# Approximate values from a learned model for possibly hypothetical materials (not calculations)

[ML-DFT (r2SCAN)] TiCrSi [#62] (remark: without LO-TO splitting): highest Γ-point phonon frequency = 429 1/cm
[ML-DFT (r2SCAN)] Mn3Se2S4 [Pbca] (remark: without LO-TO splitting): highest Γ-point phonon frequency = 365 1/cm
[ML-PBE0] PbY2ZrO6 [#146] (remark: without LO-TO splitting): highest Γ-point phonon frequency = 647 1/cm
[ML-DFT (r2SCAN)] bismuth scandate [#62] (remark: without LO-TO splitting): highest Γ-point phonon frequency = 630 1/cm